Estimates for ideal, clean interfaces

[ML-predicted r2SCAN+rVV10] hafnium ditelluride (0001) (P-3m1)/lithium telluride (111) (Fm-3m) junction (remark: this method failed a lab check: work of separation): ideal work of separation = 0.3 J m-2
[ML-predicted r2SCAN+rVV10] SnF3 (111) (Fm-3m)/NbBO4 (100) (I41/amd) junction: ideal work of separation = 0.68 J m-2